# ML estimates for known or invented materials (not calculations)

Formula, Theory, Remark, Unrelaxed work of separation [J/m²]
largely disordered CaNb/a-Al2O3 gate stack, ML-r2SCAN, a learned potential made the glass, 3.62
crystalline RuTaC2/a-Al2O3 gate stack, ML-r2SCAN, a learned potential made the glass, 1.20
Sb3Mg/a-ZrO2 gate stack, ML-r2SCAN, a learned potential made the glass, 1.41
largely disordered Au3Al/a-ZrO2 gate stack, ML-r2SCAN, a learned potential made the glass, 1.74
Pd3V/a-ZrO2 gate stack, ML-r2SCAN, a learned potential made the glass, 1.73
NiPt on amorphous HfO2 with 2 O/nm² between them, ML-r2SCAN, a learned potential made the glass, 2.14
Sn3Ta/a-HfO2 gate stack, ML-r2SCAN, a learned potential made the glass, 0.54
crystalline Ti3HfN4/a-Al2O3 gate stack, ML-r2SCAN, a learned potential made the glass, 1.37
"Sr3W/a-HfO2 gate stack, with 4.5 O/nm² at the interface", ML-r2SCAN, a learned potential made the glass, 2.85
Ta3Os/a-HfO2 gate stack, ML-r2SCAN, a learned potential made the glass, 3.47
crystalline TaVN2/a-HfO2 gate stack, ML-r2SCAN, a learned potential made the glass, 2.37
crystalline Pt3WN4/a-ZrO2 gate stack, ML-r2SCAN, a learned potential made the glass, 2.01
crystalline Ir3Al on amorphous HfO2, ML-r2SCAN, a learned potential made the glass, 2.33
Re3Ru/a-Al2O3 gate stack, ML-r2SCAN, a learned potential made the glass, 1.93
GaCo on amorphous Al2O3, ML-r2SCAN, a learned potential made the glass, 0.74
Mn3In/a-Al2O3 gate stack, ML-r2SCAN, a learned potential made the glass, 0.54
crystalline IrMo on amorphous Al2O3, ML-r2SCAN, a learned potential made the glass, 2.37
crystalline NbAlC2/a-SiO2 gate stack, ML-r2SCAN, a learned potential made the glass, 1.64
Ru3Tl/a-HfSiO4 gate stack, ML-r2SCAN, a learned potential made the glass, 0.35
"crystalline Rh3Pt/a-Al2O3 gate stack, with 7 O/nm² at the interface", ML-r2SCAN, a learned potential made the glass, 1.35
Ti3V on amorphous HfSiO4, ML-r2SCAN, a learned potential made the glass, 3.26
"crystalline Nb3WC4/a-ZrO2 gate stack, with 2 O/nm² at the interface", ML-r2SCAN, a learned potential made the glass, 3.41
SrPt on amorphous Al2O3, ML-r2SCAN, a learned potential made the glass, 1.71
crystalline Nb3Cr/a-ZrO2 gate stack, ML-r2SCAN, a learned potential made the glass, 3.36
NbTa3/a-HfO2 gate stack, ML-r2SCAN, a learned potential made the glass, 3.33
BeTi on amorphous HfSiO4, ML-r2SCAN, a learned potential made the glass, 2.98
IrSr on amorphous HfO2, ML-r2SCAN, a learned potential made the glass, 2.42
Nb3Pb/a-SiO2 gate stack, ML-r2SCAN, a learned potential made the glass, 0.38
AgMo/a-ZrO2 gate stack, ML-r2SCAN, a learned potential made the glass, 0.86
"BaNb/a-Al2O3 gate stack, with 7 O/nm² at the interface", ML-r2SCAN, a learned potential made the glass, 2.13
LuPt on amorphous HfO2 with 2 O/nm² between them, ML-r2SCAN, a learned potential made the glass, 3.63
"crystalline Zr3Mo/a-Al2O3 gate stack, with 2 O/nm² at the interface", ML-r2SCAN, a learned potential made the glass, 3.29